Surrogate-model predictions

ScNi2(110) [Fd-3m]/Nb4O5(100) [P42/nmc] junction by estimated r²SCAN+rVV10 → work of separation 4.23 J/m^2
P42/mnm RuO2(110) on P63/mmc Co(0001) by estimated r²SCAN+rVV10 → work of separation 2.47 J/m^2
I4/mcm Ta5Ge3(110) on R3m GeTe(11-20) by estimated r²SCAN+rVV10 (remark: this method failed a lab check: work of separation) → work of separation 2.3 J/m^2
Cu3Au(111)/tungsten carbide-structured MoC(10−10) interface by estimated r²SCAN+rVV10 (remark: this method has passed no lab check, and failed one on pairs that react) → work of separation 3.3 J/m^2
Ta3Al2C(100) [P4132]/Nb(100) [Im-3m] junction by estimated r²SCAN+rVV10 → work of separation 4.58 J/m^2
V2AlC(0001) [P63/mmc]/Ni2Si(101) [Pnma] junction by estimated r²SCAN+rVV10 → work of separation 4.91 J/m^2
AuZn(110) [Pm-3m]/KAgO(101) [I4/mmm] junction by estimated r²SCAN+rVV10 (remark: this method failed a lab check: work of separation) → work of separation 0.91 J/m^2
Bi2Ru2O7(100) [Fd-3m]/B(01-12) [R-3m] junction by estimated r²SCAN+rVV10 (remark: this method failed a lab check: work of separation) → work of separation 4.41 J/m^2
V3Ge(110) [Pm-3n]/ScPt(110) [Pm-3m] junction by estimated r²SCAN+rVV10 → work of separation 3.69 J/m^2
P6/mmm ZrB2(10-11) on P6222 CrSi2(10-10) by estimated r²SCAN+rVV10 (remark: this method failed a lab check: work of separation) → work of separation 4.11 J/m^2
Pm-3m CsPbF3(100) on Ia-3 Sc2O3(100) by estimated r²SCAN+rVV10 → work of separation 1.68 J/m^2
Sr(001) on BeO(11−20) (wurtzite structure) by estimated r²SCAN+rVV10 (remark: this method failed a lab check: a work of adhesion's change between two substrates) → work of separation 0.47 J/m^2
YAg(110) [Pm-3m]/ZrTe(10-11) [P-6m2] junction by estimated r²SCAN+rVV10 → work of separation 2.24 J/m^2
P63/mcm Hf5Al3N(10-10) on Im-3m Ta(100) by estimated r²SCAN+rVV10 → work of separation 3.89 J/m^2
TiSi2(001) [Fddd]/MgB9N(0001) [R-3m] junction by estimated r²SCAN+rVV10 (remark: this method failed a lab check: work of separation) → work of separation 2.98 J/m^2
Imm2 Cu2GeTe3(101) on P-3m1 CaO2H2(0001) by estimated r²SCAN+rVV10 (remark: this method failed a lab check: work of separation) → work of separation 0.3 J/m^2
AgInS2(110) [I-42d]/AlGaAs2(100) [P-4m2] [zincblende (110)] junction by estimated r²SCAN+rVV10 → work of separation 1.65 J/m^2
Fm-3m Pt(100) on Pca21 Bi2MoO6(110) by estimated r²SCAN+rVV10 (remark: this method failed a lab check: work of separation) → work of separation 1.2 J/m^2
Os(0001)/fluorite-structured BaF2(110) interface by estimated r²SCAN+rVV10 (remark: this method failed a lab check: a work of adhesion's change between two substrates) → work of separation 0.48 J/m^2
V(100) [Im-3m]/RbO(001) [Immm] junction by estimated r²SCAN+rVV10 (remark: this method failed a lab check: work of separation) → work of separation 0.34 J/m^2
Cr5B3(101) [I4/mcm]/Co2MnGa(100) [Fm-3m] junction by estimated r²SCAN+rVV10 → work of separation 5.65 J/m^2
Zr3Al3C5(0001) [P63/mmc]/BaGeO3(001) [P212121] junction by estimated r²SCAN+rVV10 (remark: this method failed a lab check: work of separation) → work of separation 1.37 J/m^2
Pnma PtSi(011) on Pbam Y4C5(110) by estimated r²SCAN+rVV10 → work of separation 2.26 J/m^2
LaCd(100) [Pm-3m]/Ba3P2O8(0001) [R-3m] junction by estimated r²SCAN+rVV10 (remark: this method failed a lab check: work of separation) → work of separation 0.54 J/m^2